Note: every value here is a machine-learned estimate of the named method's result; none was calculated or measured. Some random noise has been added.

Our estimated HSE06 estimate of the pair binding energy for a complex of Ca occupying one Cu site and one Fe atom in an interstitial position at nearest-neighbour separation in Cu2O (Pn-3m) (remark: all defects neutral) is 0.7 eV.
For a complex of an extra Ti atom between lattice sites and Se at a site normally held by O at nearest-neighbour separation in anatase TiO2, we find the estimated HSE06 pair binding energy (energy of the isolated neutral defects minus that of the neutral pair) to be 0.3 eV.
For Mn on the C sublattice and the Cl_i defect on neighbouring sites in C (remark: all defects neutral), the defect-defect binding energy at the estimated HSE06 level of theory is 2.9 eV.
For the binding energy (separated minus paired, all defects neutral) for the Ni_i defect paired with an interstitial Nb atom at nearest-neighbour distance in hexagonal La2O3, the estimated HSE06 value is 1.4 eV.
The predicted neutral binding energy (referenced to the two isolated neutral defects, positive if pairing is favoured) for a defect pair in rutile TiO2 with Li occupying one Ti site next to N occupying one O site, using estimated HSE06, is about 1.56 eV.
The binding energy (drop in energy from two distant neutral defects to one neutral pair) for the first-neighbour pair formed by B substituting for Zn and As occupying one O site in ZnO (P63mc), according to estimated HSE06, is 1.6 eV.
